Properties predicted by machine learning for materials that may not exist.

crystal & space group & case & theory & remark & formation energy with Fermi level in mid gap [eV] \\
\hline
HgZn2SeS2 & Cmc21 & Zn-on-Hg antisite, in the growth that favours it most & ML-r2SCAN with HSE06 band edges & further charges may be stable & -0.03 \\